According to an ML model of a dielectric-dependent hybrid with spin–orbit coupling, the BiScO3/NaNb0.5Ta0.5O3 heterojunction, strained to CaZrO3 (001) (remark: this method failed a lab check) has a hole barrier from the first layer into the second of 0.68 eV.
At the ML-HSE06, on the structure from r2SCANh level, AlSiTaO6 [No. 143] shows an electronic permittivity in HSE06 of 3.78.